# Learned estimates of DFT results for real and hypothetical materials

ordered RbBa0.75Sr0.25H6Rh (F-43m, cubic)
functional: ML-r²SCAN
(e_31,f²/ε)_max: 0.35 GPa

Cr1 Mg2 N4 Zn1 (I-42m, tetragonal)
functional: ML-r²SCAN
(e_31,f²/ε)_max: 3.37 GPa

Mg2 N2 O1 Ti1 (Cmc21, orthorhombic)
functional: ML-r²SCAN
(e_31,f²/ε)_max: 23.01 GPa

Be1 Mg1 O1 Te1 (R3m, rhombohedral)
functional: ML-r2SCAN+rVV10 and r2SCAN
(e_31,f²/ε)_max: 2.23 GPa

Bi2MgOsO6 (R3)
functional: ML-r²SCAN
(e_31,f²/ε)_max: 23.60 GPa

Ni2 O2 S2 Sr1 Zn1 (P21, monoclinic)
functional: ML-r²SCAN
(e_31,f²/ε)_max: 1.87 GPa

Ag2 Cd1 Si1 Te4 (I-42m, tetragonal)
functional: ML-r²SCAN
(e_31,f²/ε)_max: 0.11 GPa

Ag1 Al5 Se8 (P-42m, tetragonal)
functional: ML-r2SCAN+rVV10 and r2SCAN
(e_31,f²/ε)_max: 0.26 GPa

Ag2 Hg1 S6 Si1 Sn1 (P-42m, tetragonal)
functional: ML-r²SCAN
(e_31,f²/ε)_max: 2.55 GPa

Cr1 F1 Na3 O4 (P-43m, cubic)
functional: ML-r²SCAN
(e_31,f²/ε)_max: 4.91 GPa

Ga1 In1 S3 Se1 Zn1 (P1, triclinic)
functional: ML-r²SCAN
(e_31,f²/ε)_max: 0.81 GPa

Al1 Ga1 Mg1 Se3 Te1 (P1, triclinic)
functional: ML-r²SCAN
(e_31,f²/ε)_max: 0.48 GPa

Cs1 H4 Li1 Mg1 (P21, monoclinic)
functional: ML-r²SCAN
(e_31,f²/ε)_max: 0.76 GPa

Ca1 Cd1 P2 Sr1 (Cmc21, orthorhombic)
functional: ML-r2SCAN+rVV10 and r2SCAN
(e_31,f²/ε)_max: 5.45 GPa

Hf2Ir2AlSb (I-42d)
functional: ML-r²SCAN
(e_31,f²/ε)_max: 0.41 GPa

Au5 O24 Y11 (P1, triclinic)
functional: ML-r²SCAN
(e_31,f²/ε)_max: 1.05 GPa

Ca2 Hg3 S1 Se4 (Cc, monoclinic)
functional: ML-r2SCAN+rVV10 and r2SCAN
(e_31,f²/ε)_max: 2.83 GPa

Hg2LaTaN4 (Pmn21)
functional: ML-r²SCAN
(e_31,f²/ε)_max: 5.24 GPa

Ag2 Ca1 S4 Sn1 (P-42m, tetragonal)
functional: ML-r²SCAN
(e_31,f²/ε)_max: 4.20 GPa

Cs4 F16 Ga1 Ru3 (P-62m, hexagonal)
functional: ML-r2SCAN+U and HSE06
(e_31,f²/ε)_max: 0.00 GPa

ScHgBiBO6 (C2)
functional: ML-r2SCAN+U and HSE06
(e_31,f²/ε)_max: 2.08 GPa

Cd1 Cu2 Ge1 S2 Se2 (Fmm2, orthorhombic)
functional: ML-r²SCAN
(e_31,f²/ε)_max: 0.41 GPa

Sb1 Sc1 Te3 (R3m, rhombohedral)
functional: ML-r2SCAN+rVV10 and r2SCAN
(e_31,f²/ε)_max: 1.78 GPa

Cd1 Ge2 P6 Sr1 Zn1 (P21, monoclinic)
functional: ML-r²SCAN
(e_31,f²/ε)_max: 0.32 GPa